Values estimated by a neural network for real and hypothetical materials (not simulated directly):

ML-r²SCAN predicts that Tb3TeO6(BO3) in P63 has a maximum energy harvesting figure of merit of 0.99 GPa.
ML-r²SCAN predicts that HgZn3S4 in P-43m has a maximum energy harvesting figure of merit of 0.96 GPa.
ML-r²SCAN+U and HSE06 predicts that Sr<sub>2</sub>VOF<sub>6</sub> in Cc, No. 9 has a maximum energy harvesting figure of merit of 1.47 GPa.
ML-r²SCAN+U and HSE06 predicts that ZnFe<sub>3</sub>Co<sub>8</sub>O<sub>16</sub> in P-4m2, No. 115 has a maximum energy harvesting figure of merit of 0.27 GPa.
ML-r²SCAN predicts that Ga<sub>2</sub>S<sub>3</sub> in Cc, No. 9 has a maximum energy harvesting figure of merit of 0.49 GPa.
ML-r²SCAN gives SrGa<sub>2</sub>In<sub>2</sub>O<sub>7</sub> in R32, No. 155 a maximum energy harvesting figure of merit of 2.09 GPa.
ML-r²SCAN+rVV10 and r²SCAN predicts that BiGaAlO<sub>2</sub>Se<sub>2</sub> in P1, No. 1 has a maximum energy harvesting figure of merit of 3.27 GPa.
ML-r²SCAN gives Ag<sub>2</sub>AlBS<sub>4</sub> in I-4, No. 82 a maximum energy harvesting figure of merit of 3.21 GPa.
ML-r²SCAN gives K<sub>3</sub>Ta(O<sub>2</sub>)<sub>4</sub> in I-42m, No. 121 a maximum energy harvesting figure of merit of 4.07 GPa.
ML-r²SCAN predicts that Li<sub>8</sub>ZrZnO<sub>7</sub> in P6<sub>3</sub>cm, No. 185 has a maximum energy harvesting figure of merit of 0.77 GPa.
ML-r²SCAN gives Dy3MoO6(BiO3) in P63 a maximum energy harvesting figure of merit of 2.13 GPa.
ML-r²SCAN+rVV10 and r²SCAN predicts that V<sub>3</sub>SnSb<sub>2</sub>Se<sub>6</sub>S<sub>6</sub> in Pca2<sub>1</sub>, No. 29 has a maximum energy harvesting figure of merit of 0.35 GPa.
ML-r²SCAN+U and HSE06 predicts that BaMnTeO<sub>6</sub> in P312, No. 149 has a maximum energy harvesting figure of merit of 2.16 GPa.
ML-r²SCAN+rVV10 and r²SCAN gives ordered Ba<sub>1.5</sub>Sr<sub>1.5</sub>BeTe<sub>4</sub> in Pmn2<sub>1</sub>, No. 31 a maximum energy harvesting figure of merit of 0.22 GPa.
ML-r²SCAN+rVV10 and r²SCAN predicts that MgBe<sub>3</sub>Te<sub>4</sub> in P-43m, No. 215 has a maximum energy harvesting figure of merit of 0.16 GPa.
ML-r²SCAN+rVV10 and r²SCAN predicts that Ba<sub>2</sub>HoIn<sub>3</sub>Te<sub>6</sub>Se<sub>2</sub> in Pmn2<sub>1</sub>, No. 31 has a maximum energy harvesting figure of merit of 0.26 GPa.
ML-r²SCAN+rVV10 and r²SCAN predicts that ordered Mg<sub>0.25</sub>Hg<sub>0.75</sub>Te in I-42m, No. 121 has a maximum energy harvesting figure of merit of 0.08 GPa.
ML-r²SCAN predicts that Mg<sub>4</sub>Sc<sub>3</sub>AlO<sub>10</sub> in P-4, No. 81 has a maximum energy harvesting figure of merit of 0.21 GPa.
ML-r²SCAN gives LiHTeO<sub>3</sub> in P2<sub>1</sub>, No. 4 a maximum energy harvesting figure of merit of 1.47 GPa.
ML-r²SCAN gives AgCu<sub>2</sub>TaTe<sub>2</sub>S<sub>2</sub> in P2, No. 3 a maximum energy harvesting figure of merit of 0.30 GPa.
ML-r²SCAN+rVV10 and r²SCAN predicts that Li<sub>8</sub>Th<sub>3</sub>ZrTe<sub>12</sub> in C2, No. 5 has a maximum energy harvesting figure of merit of 0.22 GPa.
ML-r²SCAN predicts that BaFeGeF6 in P3 has a maximum energy harvesting figure of merit of 5.25 GPa.
ML-r²SCAN gives AgAl31O48 in R3 a maximum energy harvesting figure of merit of 0.80 GPa.
ML-r²SCAN+U and HSE06 gives InGaCdO6 in P312 a maximum energy harvesting figure of merit of 2.42 GPa.